Machine-learning estimates for possibly hypothetical materials.

Task: estimate the ML-r2SCAN meta-GGA result for CaCu4Si3 in P4/mmm.
Answer: stiffness matrix element C12 51 GPa

Task: estimate the ML-r2SCAN meta-GGA result for Sn6Pd3Pt3O20 in C2.
Answer: stiffness matrix element C12 130 GPa

Task: estimate the ML-r2SCAN meta-GGA result for Mg3WN4 in Pm-3m.
Answer: stiffness matrix element C12 122 GPa

Q: What does ML-r²SCAN+U and HSE06 give for LaPdTaO6 in P42nm?
A: The stiffness matrix element C12 is 178 GPa.

Task: estimate the ML-r2SCAN meta-GGA result for Sc8Ge3NS4 in Cmcm.
Answer: stiffness matrix element C12 49 GPa

Task: estimate the ML-r2SCAN meta-GGA result for Sr3In2NSi in Imm2.
Answer: stiffness matrix element C12 24 GPa

Q: What does ML-r2SCAN meta-GGA give for CrGe2Se4 in Pbam?
A: The stiffness matrix element C12 is 14 GPa.

Task: estimate the ML-r²SCAN+rVV10 and r²SCAN result for Ca2BeP2 in Cmc21.
Answer: stiffness matrix element C12 35 GPa

Q: What does ML-r2SCAN meta-GGA give for V5Ir in Cmmm?
A: The stiffness matrix element C12 is 170 GPa.

Task: estimate the ML-r2SCAN meta-GGA result for Ca2Pd3AgGa4 in P-4m2.
Answer: stiffness matrix element C12 64 GPa

Q: What does ML-r²SCAN+rVV10 give for Mg2ZnCdSe4 in R32?
A: The stiffness matrix element C12 is 43 GPa.

Task: estimate the ML-r2SCAN meta-GGA result for W5PtIr4 in P4/mmm.
Answer: stiffness matrix element C12 129 GPa

Task: estimate the ML-r2SCAN meta-GGA result for Sn8PdAu2 in Immm.
Answer: stiffness matrix element C12 55 GPa

Q: What does ML-r2SCAN meta-GGA give for NaFeF4 in I41/a?
A: The stiffness matrix element C12 is 38 GPa.

Task: estimate the ML-r2SCAN meta-GGA result for ScHfIn in R3c.
Answer: stiffness matrix element C12 63 GPa

Q: What does ML-r2SCAN meta-GGA give for Zr3Pd4Si4 in Immm?
A: The stiffness matrix element C12 is 127 GPa.

Task: estimate the ML-r2SCAN meta-GGA result for Sr2Hf6Ge in C2/m.
Answer: stiffness matrix element C12 39 GPa

Task: estimate the ML-r2SCAN meta-GGA result for Y4GeSb2S in P2/m.
Answer: stiffness matrix element C12 34 GPa

Q: What does ML-r2SCAN meta-GGA give for Al2O2Se in P63/mmc?
A: The stiffness matrix element C12 is 115 GPa.

Task: estimate the ML-r2SCAN meta-GGA result for K2Na2CuTe4AsSe3 in P1.
Answer: stiffness matrix element C12 13 GPa

Task: estimate the ML-r2SCAN meta-GGA result for Zr2Co2Au in P4/mbm.
Answer: stiffness matrix element C12 110 GPa

Q: What does ML-r2SCAN meta-GGA give for LaFe4Si2 in P4/nmm?
A: The stiffness matrix element C12 is 74 GPa.

Q: What does ML-r2SCAN meta-GGA give for ZrCuAs in Pnma?
A: The stiffness matrix element C12 is 111 GPa.

Task: estimate the ML-r2SCAN meta-GGA result for Ba2MgTiNi8 in P-1.
Answer: stiffness matrix element C12 49 GPa